Machine-learning estimates for known or invented materials:

Calculations on orthorhombic Pt7Cu5Ca in Imm2 with ML-r2SCAN meta-GGA yield an ε″(633 nm) of 20.